Surrogate-model predictions

trigonal Si3N4(10-10) on top of monoclinic BiO2(100) / estimated r2SCAN+rVV10 / work of separation W_sep: 1.9 J m-2